Surrogate-model predictions for materials that may not exist (not simulated directly).

Formula, Theory, Remark, Threshold voltage shift [V]
a-SiO₂/a-HfO₂ (oxide layer: 75% B + 25% Al), ML-r2SCAN, a learned potential made the glass; this method failed a lab check; the HfO2 is largely crystalline, -0.107
amorphous SiO2/HfO2 with an oxide layer of 75% B and 25% Sn, ML-r2SCAN, a learned potential made the glass; this method failed a lab check; the HfO2 is largely crystalline, -0.125
a-SiO₂/a-HfO₂ (oxide layer: 50% Ta + 50% Zr), ML-r2SCAN, a learned potential made the glass; this method failed a lab check; the HfO2 is largely crystalline, -0.115
a-SiO₂/a-HfO₂ (oxide layer: 75% Ga + 25% Mo), ML-r2SCAN, a learned potential made the glass; this method failed a lab check; the HfO2 is largely crystalline, 0.092
a-SiO₂/a-HfO₂ (oxide layer: 75% P + 25% Yb), ML-r2SCAN, a learned potential made the glass; this method failed a lab check; the HfO2 is largely crystalline, -0.346
amorphous SiO2/HfO2 with an oxide layer of 50% Yb and 50% Nb, ML-r2SCAN, a learned potential made the glass; this method failed a lab check; the HfO2 is largely crystalline, -0.090
a-SiO₂/a-HfO₂ (oxide layer: 50% Te + 50% Mg), ML-r2SCAN, a learned potential made the glass; this method failed a lab check; the HfO2 is largely crystalline, -0.534
"SiO₂/HfO₂ (amorphous, dipole layer: Al oxide, cation dose: 10.9×10¹⁴/cm²)", ML-r2SCAN, a learned potential made the glass; this method failed a lab check; the HfO2 is largely crystalline, 0.200
a-SiO₂/a-HfO₂ (oxide layer: 75% Eu + 25% Gd), ML-r2SCAN, a learned potential made the glass; this method failed a lab check; the HfO2 is largely crystalline, -0.423
a-SiO₂/a-HfO₂ (oxide layer: 50% Nb + 50% Tm), ML-r2SCAN, a learned potential made the glass; this method failed a lab check; the HfO2 is largely crystalline, -0.078
a-SiO₂/a-HfO₂ (oxide layer: 75% Ta + 25% C), ML-r2SCAN, a learned potential made the glass; this method failed a lab check; the HfO2 is largely crystalline, -0.316
amorphous SiO2/HfO2 with an oxide layer of 50% Lu and 50% P, ML-r2SCAN, a learned potential made the glass; this method failed a lab check; the HfO2 is largely crystalline, -0.267
amorphous SiO2/HfO2 with an oxide layer of 75% Pb and 25% Sr, ML-r2SCAN, a learned potential made the glass; this method failed a lab check; the HfO2 is largely crystalline, -1.012
"a-SiO₂/a-HfO₂ interface with Ba–In oxide interlayer (cation ratio 50:50, total cation dose 3.6×10¹⁴ cm⁻²)", ML-r2SCAN, a learned potential made the glass; this method failed a lab check; the HfO2 is largely crystalline, -0.909
a-SiO₂/a-HfO₂ (oxide layer: 50% Ge + 50% W), ML-r2SCAN, a learned potential made the glass; this method failed a lab check; the HfO2 is largely crystalline, -0.198
a-SiO₂/a-HfO₂ (oxide layer: 75% Mg + 25% P), ML-r2SCAN, a learned potential made the glass; this method failed a lab check; the HfO2 is largely crystalline, -0.314
a-SiO₂/a-HfO₂ (oxide layer: 50% Al + 50% Mg), ML-r2SCAN, a learned potential made the glass; this method failed a lab check; the HfO2 is largely crystalline, -0.129
"SiO₂/HfO₂ (amorphous, dipole layer: Zr oxide, cation dose: 10.9×10¹⁴/cm²)", ML-r2SCAN, a learned potential made the glass; this method failed a lab check; the HfO2 is largely crystalline, -0.091
amorphous SiO2/HfO2 with an oxide layer of 50% Po and 50% Ra, ML-r2SCAN, a learned potential made the glass; this method failed a lab check; the HfO2 is largely crystalline, -1.317
amorphous SiO2/HfO2 with an oxide layer of 50% Ca and 50% Sc, ML-r2SCAN, a learned potential made the glass; this method failed a lab check; the HfO2 is largely crystalline, -0.524
amorphous SiO2/HfO2 with an oxide layer of 75% Sc and 25% Ge, ML-r2SCAN, a learned potential made the glass; this method failed a lab check; the HfO2 is largely crystalline, -0.119
"SiO₂/HfO₂ (amorphous, dipole layer: B oxide, cation dose: 3.6×10¹⁴/cm²)", ML-r2SCAN, a learned potential made the glass; this method failed a lab check; the HfO2 is largely crystalline, -0.140
a-SiO₂/a-HfO₂ (oxide layer: 75% U + 25% Nd), ML-r2SCAN, a learned potential made the glass; this method failed a lab check; the HfO2 is largely crystalline, -0.237
amorphous SiO2/HfO2 with an oxide layer of 75% Cs and 25% In, ML-r2SCAN, a learned potential made the glass; this method failed a lab check; the HfO2 is largely crystalline, -1.819
"a-SiO₂/a-HfO₂ interface with Nd–Sc oxide interlayer (cation ratio 50:50, total cation dose 3.6×10¹⁴ cm⁻²)", ML-r2SCAN, a learned potential made the glass; this method failed a lab check; the HfO2 is largely crystalline, -0.381
amorphous SiO2/HfO2 with an oxide layer of 50% Ac and 50% Al, ML-r2SCAN, a learned potential made the glass; this method failed a lab check; the HfO2 is largely crystalline, -0.337
a-SiO₂/a-HfO₂ (oxide layer: 50% Ac + 50% Pm), ML-r2SCAN, a learned potential made the glass; this method failed a lab check; the HfO2 is largely crystalline, -0.585
a-SiO₂/a-HfO₂ (oxide layer: 75% Ti + 25% Sc), ML-r2SCAN, a learned potential made the glass; this method failed a lab check; the HfO2 is largely crystalline, -0.066
"amorphous SiO2/HfO2 with an oxide layer of 50% Gd and 50% Po, at 10.9×10¹⁴ cations/cm²", ML-r2SCAN, a learned potential made the glass; this method failed a lab check; the HfO2 is largely crystalline, -0.747
a-SiO₂/a-HfO₂ (oxide layer: 75% La + 25% B), ML-r2SCAN, a learned potential made the glass; this method failed a lab check; the HfO2 is largely crystalline, -0.548
a-SiO₂/a-HfO₂ (oxide layer: 75% Tb + 25% Te), ML-r2SCAN, a learned potential made the glass; this method failed a lab check; the HfO2 is largely crystalline, -0.435
a-SiO₂/a-HfO₂ (oxide layer: 75% Rb + 25% V), ML-r2SCAN, a learned potential made the glass; this method failed a lab check; the HfO2 is largely crystalline, -1.610